# A fitted model's guesses for real and hypothetical materials (not calculations)

formula; space group; theory; result
Cs2HgBr4; I4cm; ML-r²SCAN+rVV10; r2SCAN-BTE orientationally averaged lattice thermal conductivity at 300 K in the isotopically pure limit 0.24 W/(m·K)
indium nitride (In₃N); R-3c; ML-r2SCAN; bulk elastic modulus 59 GPa